Compound	Symmetry	Functional	Predicted Eg (direct) [eV]
Rb2Tl2SnI6	C2/m	ML-HSE	2.96
Sc2OCl2	C2/m	ML-HSE	0.95
O2H8I3NSn	Pna2_1	ML-HSE	3.22
Ba4Sb2S	I-42d	ML-HSE	1.58
Li3Zn4CoHg2Si10S10	Cm	ML-HSE	1.25
CsFeTe2	P3m1	ML-r²SCAN+rVV10	0.68
Ag2BiAuO4	I4/mcm	ML-HSE	1.72
Mn3Ge4Pb2F36	P-1	ML-HSE	3.74
CdAlSeBr	P3m1	ML-HSE	2.25
NbGe2Te2RhSe6	P-1	ML-HSE	0.99
Cr3Gd(AlO3)4	C2	ML-HSE	4.80
LaSn4At3Ir2	P2_1	ML-HSE06+D3	0.97